According to ML-PBEsol + spin-orbit coupling, SrPt5 in P6/mmm has a resistivity ρ at 300 K of 19.9 micro-ohm cm.